Approximate values from a learned model for possibly hypothetical materials

[ML-r2SCAN+rVV10] AgRhSSe (C2/c, No. 15), (0 1 0)-oriented surface: VBM depth below vacuum = 5.42 eV
[ML-r²SCAN] GdLiO2 (Pnma, No. 62), (0 1 1)-oriented surface: VBM depth below vacuum = 4.80 eV
[ML-r2SCAN+rVV10] CdMnTe2 (P-4m2, No. 115), (1 1 2)-oriented surface: VBM depth below vacuum = 5.60 eV
[ML-r2SCAN+rVV10] BaI2O6 (P2_1, No. 4), (1 0 0)-oriented surface: VBM depth below vacuum = 6.85 eV
[ML-r2SCAN+U+rVV10] F4K2Mg (Cmce, No. 64), (1 0 0)-oriented surface: VBM depth below vacuum = 6.79 eV
[ML-r²SCAN] N3PTi (Amm2, No. 38), (1 0 1)-oriented surface: VBM depth below vacuum = 6.31 eV
[ML-r2SCAN+rVV10] BeSe (P6_3mc, No. 186), (10-10)-oriented surface: VBM depth below vacuum = 6.18 eV
[ML-r²SCAN] InN (P6cc), (10-10) surface: VBM depth below vacuum = 5.23 eV